Rough figures, taken from calculations and perturbed at random.

For a system consisting of Co migration by the interstitial mechanism in HfO2 (P21/c, monoclinic, charge 0, unpaired electrons: 1), the approximate r²SCAN upper limit of the migration energy for three-dimensional diffusion is 3.10 eV.
In the approximate r²SCAN description of Br migration by the interstitial mechanism in GeO2 (P3121, α-quartz, charge +1), the upper limit of the migration energy for three-dimensional diffusion is 1.84 eV.
Next is nitrogen diffusing interstitially in WS2 (tungsten(IV) sulfide) (P63/mmc, bulk 2H, q = 0, unpaired electrons: 1), where approximate r²SCAN puts the upper limit of the migration energy for three-dimensional diffusion at about 3.03 eV.
The approximate r²SCAN number for the (0 1 0) in-plane migration barrier (upper bound) of sulfur diffusing interstitially in HfO2 (hafnium dioxide) (Pca21, polar orthorhombic, q = +2) is 1.79 eV.
The approximate r²SCAN data give the upper limit of the migration energy for three-dimensional diffusion for diffusion of oxygen-site chlorine via oxygen vacancies in Al2O3 (aluminium oxide) (C2/m, θ-phase, q = +3) as 3.86 eV.
